IrNi3 [P63/mmc] | ML-r2SCAN | magnitude of the spin polarization at the Fermi level 60.0 %
K5Fe14O28 [P-6] | ML-r2SCAN | magnitude of the spin polarization at the Fermi level 53.3 %
Gd14YLuNi8 [R3m] | ML-r2SCAN | magnitude of the spin polarization at the Fermi level 13.7 %
Fe3Ag2Ge4 [Pm] | ML-r2SCAN | magnitude of the spin polarization at the Fermi level 0.4 %
Mn4In2Pd8PtAu [P1] | ML-r2SCAN | magnitude of the spin polarization at the Fermi level 1.1 %
Mn6Ga2H [P-3m1] | ML-r2SCAN | magnitude of the spin polarization at the Fermi level 2.5 %
Ho3MnPt5 [P-62c] | ML-r2SCAN (remark: 4f moments left out) | magnitude of the spin polarization at the Fermi level 1.4 %
Ir12Ni17 [I-43m] | ML-r2SCAN | magnitude of the spin polarization at the Fermi level 33.2 %